Estimates for ideal, clean interfaces

| Formula | Functional | Remark | W_sep [J m-2] |
|---|---|---|---|
| Im-3m W(100) on P63/mmc Tc(10-10) | ML-predicted r²SCAN+rVV10 | - | 5.59 |
| cubic ZrC(100) on cubic HfB12(100) | ML-predicted r²SCAN+rVV10 | - | 3.27 |
| hexagonal TaSi2(10-11) on hexagonal Sm(0001) | ML-predicted r²SCAN+rVV10 | - | 3.04 |
| hexagonal TiSe(10-10) on cubic TiW(110) [bcc (110)] | ML-predicted r²SCAN+rVV10 | - | 2.61 |
| Fm-3m LuS(100) on Im-3m Ir3Ge7(100) | ML-predicted r²SCAN+rVV10 | - | 2.02 |
| NiAl(110) on C-terminated W2C(110) | ML-predicted r²SCAN+rVV10 | this method has passed no lab check, and failed one on pairs that react | 2.6 |
| Pm-3m LaCd(110) on I41/amd Mo2N(100) | ML-predicted r²SCAN+rVV10 | - | 2.4 |
| hexagonal Ta2AlC(0001) on hexagonal GaN(11-20) | ML-predicted r²SCAN+rVV10 | this method failed a lab check: work of separation | 3.37 |
| I4/m Nb4N5(100) on P-421m AgYTe2(101) | ML-predicted r²SCAN+rVV10 | this method failed a lab check: work of separation | 1.45 |
| rhombohedral Sb(0001) on orthorhombic CsO(010) | ML-predicted r²SCAN+rVV10 | this method failed a lab check: work of separation | 0.43 |
| cubic VN(100) on tetragonal PbTiO3(210) | ML-predicted r²SCAN+rVV10 | this method failed a lab check: work of separation | 1.44 |
| hexagonal MoTe2(0001) on rhombohedral RbNdO2(0001) | ML-predicted r²SCAN+rVV10 | - | 0.29 |